Crystal  Symmetry  Method  Result
InSi3N5  P21  ML-r²SCAN  average linear thermal expansion coefficient at 300 K 2.6 ppm/K
rhombohedral Ca3YAlO6  #167  ML-r²SCAN  average linear thermal expansion coefficient at 300 K 12.0 ppm/K
rhombohedral Bi3SbS6  #166  ML-r2SCAN+rVV10  average linear thermal expansion coefficient at 300 K 15.3 ppm/K
tetragonal MnCu3Bi2Pd22  #139  ML-r2SCAN, quasi-harmonic to first order  mean linear thermal expansion coefficient at 300 K from r2SCAN 13.1 ppm/K
tetragonal Sn2SiO4  #122  ML-r2SCAN, quasi-harmonic to first order  mean linear thermal expansion coefficient at 300 K from r2SCAN 9.2 ppm/K
HfZrMo2C4  R-3m  ML-r2SCAN, quasi-harmonic to first order  mean linear thermal expansion coefficient at 300 K from r2SCAN 6.1 ppm/K
rhombohedral Sc2GaB14Mo10  #166  ML-r2SCAN, quasi-harmonic to first order  mean linear thermal expansion coefficient at 300 K from r2SCAN 6.1 ppm/K
orthorhombic Sc5Nb  #65  ML-r2SCAN, quasi-harmonic to first order  mean linear thermal expansion coefficient at 300 K from r2SCAN 10.1 ppm/K